Machine-learning estimates for real and hypothetical materials (not calculations):

[ML-r2SCAN] Sc4Ta2C3N in P4/nmm, #129: energy of formation = -0.99 eV/atom
[ML-r2SCAN] ThAl2Ge3Mo2Au2 in P-3m1, #164: energy of formation = -0.32 eV/atom